Crystal; Space group; Theory; Bulk modulus K [GPa]
orthorhombic SrLa2Ga4; Immm; ML-DFT (r2SCAN); 51.2
trigonal V4Sn2CN; P-3m1; ML-DFT (r2SCAN); 141
orthorhombic La3Sn2Mo9N18; Immm; ML-DFT (r2SCAN); 202
GeNb6C3S6; C2/m; ML-DFT (r2SCAN); 92
monoclinic C12H12Cl2CuN8O8; C2/m; ML-r2SCAN+rVV10; 22.2
orthorhombic Y2GeSe; Pmmn; ML-DFT (r2SCAN); 72
NaMn2(SbO4)3; R-3; ML-r2SCAN+U; 99
trigonal Sr7Pb13; P-3m1; ML-DFT (r2SCAN); 34.1